Surrogate-model predictions

According to ML-predicted r2SCAN, diffusing Ni interstitials with charge +1 in LiTaO3 in R3c (rhombohedral) has a migration barrier of 1.12 eV.
At the estimated HSE06 level, N on O's site next to Si on Sn's site in rutile SnO2 (remark: shallow levels aren't counted) shows a +2/0 ionization level above the VBM of 1.26 eV.
At the estimated HSE06 level, the 1NN complex of interstitial N with Zr substituting for Sc in bixbyite Sc2O3 (remark: shallow levels aren't counted) shows a position of the +4/+3 level above the VBM of 0.51 eV.
According to ML-predicted HSE06, a carbon interstitial paired with interstitial hydrogen in β-Si3N4 (remark: shallow levels aren't counted) has a (-1/-3) level measured from the valence band maximum of 5.32 eV.
At the ML-r2SCAN level, Pt on the C site paired with a C vacancy in rock-salt TiC shows a migration energy of 4.78 eV.
According to surrogate HSE06, one Zn atom in place of a host Si atom as a nearest neighbour of an empty Si lattice site in Si2N2O in Cmc21 has a binding energy of the pair in charge state -5 of -1.91 eV.
According to estimated HSE06, the Cr_i-F_i pair in diamond cubic Si in Fd-3m has a binding energy (Fermi level at mid-gap) of 0.59 eV.
At the estimated HSE06 level, B on La's site next to a vacancy of O in hexagonal La2O3 (remark: shallow levels aren't counted) shows a thermodynamic charge transition level (-3/-4) from the valence band of 4.98 eV.
According to surrogate r2SCAN, Ga_i with charge -1 in rock-salt MgO has a diffusion barrier of 0.76 eV.
At the estimated HSE06 level, Br in interstitial configuration carrying total charge +3 in polar orthorhombic HfO2 shows an activation energy for migration of 1.75 eV.
At the surrogate HSE06 level, the Al_Si-Nb_Si complex in α-quartz SiO2 in P3221 shows a complex binding energy with E_F at the valence band's top of 0.14 eV.
At the ML-predicted HSE06 level, carbon in place of one zinc atom next to oxygen in place of one tellurium atom in ZnTe in F-43m shows a pair binding energy (C_Zn(+2) + O_Te(0) → C_Zn–O_Te(+2)) of 0.38 eV.